Machine-learning estimates, not calculations

| Crystal | Space group | System | Method | Result |
|---|---|---|---|---|
| germanium | - | P_Ge-Co_i pair | ML-predicted HSE06 | binding energy of the complex formed via P_Ge(+1) + Co_i(+1) → P_Ge–Co_i(+2) -0.37 eV |
| 4H-SiC | P63mc | Sc at a site normally held by Si directly beside the Na_i defect | ML-estimated HSE06 | fixed-charge binding energy (q = +1) 0.46 eV |